Formula, Space group, System, Theory, Surface energy [J/m²]
Zr3Co2Ni4, "Pmmm, orthorhombic", (1 0 2) surface, ML-r²SCAN, 2.2
Ti6PtC4, "Cmcm, orthorhombic", (1 3 0) surface, ML-r²SCAN, 2.1
Sr3Ni2, "R-3, rhombohedral", (10-11) surface, ML-r²SCAN, 0.5
Sr4Ag3In, "Pm, monoclinic", (1 0 1) surface, ML-r²SCAN, 0.5